Calculated results with some random noise added

Q: What does approximate HSE06 give for the Be_Si-Be_Si pair in 4H-SiC (remark: Be_Si–Be_Si(-4) may not be converged; Be_Si–Be_Si can rearrange into a lower defect)?
A: The transition level above valence band (-3/-4) is 2.84 eV.

Task: estimate the approximate HSE06 result for C substituting for O next to Ta replacing a Hf atom in HfZrO4 (space group Pc) (an ordered alloy).
Answer: ε(+3/-1) above the valence band maximum 3.21 eV

Task: estimate the approximate HSE06 result for the N_O-Ta_Zr pair in m-ZrO2.
Answer: position of the 0/-1 level above the VBM 4.9 eV

Task: estimate the approximate HSE06 result for the Si vacancy and C at a site normally held by Si side by side in SiGe, ordered as zinc blende (the real alloy is random) (remark: C_Si–v_Si(0) can rearrange into a lower defect; C_Si–v_Si can rearrange into a lower defect).
Answer: transition level above valence band (0/-1) 0.08 eV

Q: What does approximate HSE06 give for a nearest-neighbor pair of Zn at an Al site and C at an Al site in sapphire (Al2O3)?
A: The transition level above valence band (+1/0) is 1.03 eV.

Task: estimate the approximate HSE06 result for Ta on Mo's site next to a vacancy of Mo in bulk 2H-MoS2.
Answer: E(0/-1) − E_VBM 0.13 eV

Q: What does approximate HSE06 give for Al on Mg's site next to N on O's site in B1 MgO (remark: Al_Mg–N_O(+4) may not be converged)?
A: The +4/+2 level, VBM-referenced is -0.23 eV.

Q: What does approximate HSE06 give for the Zn_In-Zn_In complex in bixbyite In2O3 (remark: the host may rearrange around Zn_In–Zn_In(+1))?
A: The ε(+1/0) above the valence band maximum is 0.54 eV.

Q: What does approximate HSE06 give for the P_Si substitutional defect and the Si vacancy side by side in α-quartz SiO2 (space group P3221) (remark: P_Si–v_Si(-1) has rearranged away from the named sites; the host may rearrange around P_Si–v_Si(-1))?
A: The transition level above valence band (0/-1) is 3.02 eV.

Task: estimate the approximate HSE06 result for Sn on In's site next to a vacancy of P in zinc-blende InP (space group F-43m) (remark: at or just beyond a band edge in HSE06).
Answer: transition level above valence band (0/-1) 1.84 eV

Q: What does approximate HSE06 give for tin replacing a hafnium atom next to an oxygen atom at an interstitial site in monoclinic HfO2 (remark: the host may rearrange around Sn_Hf–O_i(-4))?
A: The -2/-4 level, VBM-referenced is 4.89 eV.

Task: estimate the approximate HSE06 result for a Cl interstitial beside a Ge_Si substitution in silicon.
Answer: +1/0 thermodynamic level (from VBM) 1.64 eV

Q: What does approximate HSE06 give for a complex of a single C atom replacing N and Mg substituting for B at nearest-neighbour separation in bulk hexagonal BN?
A: The +1/0 charge-state transition energy above the VBM is 0.85 eV.

Task: estimate the approximate HSE06 result for Na on the Zn site beside a N_O substitution in B4 ZnO.
Answer: ε(+2/-1) − E_V 0.77 eV

Q: What does approximate HSE06 give for the N_C substitutional defect next to a vacant C site in diamond (C)?
A: The energy of the -1/-2 transition above the valence band top is 4.98 eV.

Q: What does approximate HSE06 give for the N_O-Ga_i pair in β-Ga2O3 (space group C2/m) (remark: N_O–Ga_i(+4) may not be converged)?
A: The location of ε(+4/+2) above the valence band edge is 0.39 eV.

Task: estimate the approximate HSE06 result for a complex of Si in place of one B atom and a vacant B site in zinc-blende BAs.
Answer: energy of the 0/-1 transition above the valence band top 0.99 eV

Task: estimate the approximate HSE06 result for the Zn_Al-V_N complex in wurtzite AlN (space group P63mc) (remark: at or just beyond a band edge in HSE06).
Answer: transition level above valence band (-2/-3) 6.58 eV

Task: estimate the approximate HSE06 result for the Al_Ga-O_i complex in InGaZnO4 (space group P2/m) (an ordered alloy).
Answer: ε(+1/0) referenced to the valence band edge 0.34 eV

Task: estimate the approximate HSE06 result for a complex of a vacancy on the Ga sublattice and Zn substituting for Ga at nearest-neighbour separation in wurtzite GaN (remark: Zn_Ga–v_Ga(0) can rearrange into a lower defect; the host may rearrange around Zn_Ga–v_Ga(0); Zn_Ga–v_Ga can rearrange into a lower defect).
Answer: 0/-1 level, VBM-referenced 1.49 eV

Q: What does approximate HSE06 give for one Hf atom in place of a host Y atom immediately neighbouring Zr at a site normally held by Y in cubic Y2O3 (space group Ia-3) (remark: at or just beyond a band edge in HSE06)?
A: The thermodynamic -1/-2 level above the valence band is 6.11 eV.

Q: What does approximate HSE06 give for a vacant O site as a nearest neighbour of a single F atom replacing O in hexagonal La2O3?
A: The thermodynamic +1/-1 level above the valence band is 4.86 eV.

Task: estimate the approximate HSE06 result for In on Sn's site in rutile SnO2 (space group P42/mnm).
Answer: transition level above valence band (+1/0) 0.2 eV

Q: What does approximate HSE06 give for the V_O-V_Ti pair in anatase (TiO2) (remark: the host may rearrange around v_O–v_Ti(+1))?
A: The transition level above valence band (+1/-2) is 1.72 eV.

Task: estimate the approximate HSE06 result for the V_Ca-F_i pair in fluorite CaF2 (remark: v_Ca–F_i(-3) may not be converged).
Answer: transition level above valence band (-2/-3) 3.32 eV